# Machine-learning estimates for materials that may not exist (not calculations)

- ZrS2 monolayer/In (101): ML-r2SCAN+rVV10 ideal work of separation (unrelaxed) 0.57 J m-2
- α-In2Se3 monolayer (tetrahedral In down)/Al (110): ML-r2SCAN+rVV10 ideal work of separation (unrelaxed) 0.71 J m-2
- monolayer MoS2 on Ta(110): ML-r2SCAN+rVV10 ideal work of separation (unrelaxed) 2.43 J m-2
- monolayer h-BN on TiTe2: ML-r2SCAN+rVV10 ideal work of separation (unrelaxed) 0.25 J m-2
- WS2 monolayer/As (01-12): ML-r2SCAN+rVV10 ideal work of separation (unrelaxed) 0.36 J m-2
- monolayer MoSSe (S side down) on CoSi2(110): ML-r2SCAN+rVV10 ideal work of separation (unrelaxed) 0.80 J m-2
- GaTe monolayer/TaSe2: ML-r2SCAN+rVV10 ideal work of separation (unrelaxed) 0.26 J m-2
- monolayer MoTe2 on Au(100): ML-r2SCAN+rVV10 ideal work of separation (unrelaxed) 0.86 J m-2
- SnO monolayer/Pd (100): ML-r2SCAN+rVV10 ideal work of separation (unrelaxed) 2.52 J m-2
- BiOBr monolayer/graphite: ML-r2SCAN+rVV10 ideal work of separation (unrelaxed) 0.26 J m-2
- WS2 monolayer/VN (100): ML-r2SCAN+rVV10 ideal work of separation (unrelaxed) 0.57 J m-2
- monolayer PtTe2 on NbC(100): ML-r2SCAN+rVV10 ideal work of separation (unrelaxed) 0.88 J m-2
- phosphorene monolayer/As (01-12): ML-r2SCAN+rVV10 ideal work of separation (unrelaxed) 0.39 J m-2
- Bi2Te3 monolayer/TiS2: ML-r2SCAN+rVV10 ideal work of separation (unrelaxed) 0.26 J m-2
- ZrSe2 monolayer/Ir (111): ML-r2SCAN+rVV10 ideal work of separation (unrelaxed) 1.40 J m-2
- monolayer PdS2 on RuAl(110): ML-r2SCAN+rVV10 ideal work of separation (unrelaxed) 2.84 J m-2